Estimates for ideal, clean interfaces

formula	functional	remark	result
Pd(001) on Zr-ended SrZrO3(010) (orthorhombic perovskite structure)	estimated r2SCAN+rVV10	this method failed a lab check: a work of adhesion's change between two substrates	interfacial cleavage energy 1.46 J m-2
P6/mmm TiB2(0001) on Fm-3m ZrO2(111)	estimated r2SCAN+rVV10	this method failed a lab check: work of separation	work of separation (WoS) 2.71 J m-2
Fe(110) on SrMoO4(001) (scheelite structure)	estimated r2SCAN+rVV10	this method failed a lab check: a work of adhesion's change between two substrates	interfacial cleavage energy 1.18 J m-2
Fm-3m Cs2TeBr6(100) on Pa-3 FeS2(100)	estimated r2SCAN+rVV10	-	work of separation (WoS) 0.26 J m-2
P42/mnm MoO2(100) on Pmn21 Cu2MgSiS4(010)	estimated r2SCAN+rVV10	this method failed a lab check: work of separation	work of separation (WoS) 0.3 J m-2
film of Im-3m Na (100) on Pm-3m LuMg (100)	estimated r2SCAN+rVV10	-	work of separation (WoS) 0.91 J m-2
film of P-3m1 Ta2C (0001) on Pm-3m ErMg (111)	estimated r2SCAN+rVV10	-	work of separation (WoS) 3.36 J m-2
Fm-3m K2PtCl6(111) on R-3m KYS2(0001)	estimated r2SCAN+rVV10	-	work of separation (WoS) 0.43 J m-2
film of P63/mmc LiO (11-20) on Fm-3m RbCl (110)	estimated r2SCAN+rVV10	-	work of separation (WoS) 0.52 J m-2
film of I4/mmm WSi2 (101) on Im-3m Ta (110)	estimated r2SCAN+rVV10	-	work of separation (WoS) 4.61 J m-2
film of R-3m Ti8C5 (0001) on P-3m1 PtTe2 (0001)	estimated r2SCAN+rVV10	-	work of separation (WoS) 2.63 J m-2
P4/mmm CoPt(101) on P-1 Ca2V2O7(100)	estimated r2SCAN+rVV10	this method failed a lab check: work of separation	work of separation (WoS) 1.06 J m-2